Machine-learning estimates, not calculations

GaN (gallium nitride), manganese–sodium complex (Mn_Ga–Na_i) by ML-estimated HSE06 -> binding energy E_b for Mn_Ga^{•} + Na_i^{•} -> (Mn_Ga-Na_i)^{••} (> 0 is attractive) -0.22 eV